The numbers that follow are not calculations or measurements: all are machine-learned estimates of what the specified method would give. Some random noise has been added.

The entry for Ta at an interstitial site trapped by a dopant-vacancy complex of composition As3V in germanium (remark: all defects neutral) records the ML-HSE06 interstitial-to-cluster binding energy as 2.5 eV.
At the ML-HSE06 level, the pair dissociation energy (energy needed to split the neutral pair into isolated neutral defects) for a single Al interstitial adjacent to Mg at a site normally held by Ge in Ge is about 2.4 eV.
The ML-HSE06 neutral complex binding energy for the 1NN complex of the Ag_Ge substitutional defect with an interstitial N atom in Ge is 0.84 eV.
We consider O on the Ge sublattice immediately neighbouring an extra S atom between lattice sites in SiGe (F-43m) (remark: all defects neutral), for which the ML-HSE06 pair binding energy is 3.1 eV.
Note on the Zr interstitial added to a monovacancy with one In substituted in its first shell in Ge (remark: all defects neutral): interstitial trapping energy with ML-HSE06 is about 2.86 eV.
System: silicon containing interstitial Mn attached to a vacant site bordered by two Be in substitutional positions; functional: ML-HSE06; attachment energy (one extra neutral interstitial joining a neutral cluster, positive if bound): 2.1 eV.
The ML-HSE06 prediction for the incremental interstitial binding energy of interstitial Ta held at a vacancy with two S on neighbouring lattice sites in Ge (remark: all defects neutral) is 2.69 eV.
For a vacant Si site paired with the Cu_Ge substitutional defect at nearest-neighbour distance in SiGe, the pair dissociation energy (energy needed to split the neutral pair into isolated neutral defects) expected from ML-HSE06 is about 1.4 eV.
Estimated interstitial trapping energy for the Pd_i defect bound to the dopant-decorated vacancy P4V in germanium (remark: all defects neutral) (ML-HSE06): 3.2 eV.
Our ML-HSE06 estimate of the attachment energy (one extra neutral interstitial joining a neutral cluster, positive if bound) for a vacancy whose nearest neighbours include three Ga in germanium with Ta at an interstitial site attached is about 2.67 eV.
